Estimates, from a fitted model

ML-estimated bulk modulus [GPa]:
MgSnF6 | 17.0
SbNbSc2O8 | 186
Yb0.4Lu1.6SeO2 | 118
NiFeEr | 107
NaAl0.8Fe0.2Si2O6 | 126
SnAlCsS4 | 18.0
CuSi2 | 112
HfRb3H3O5 | 33.8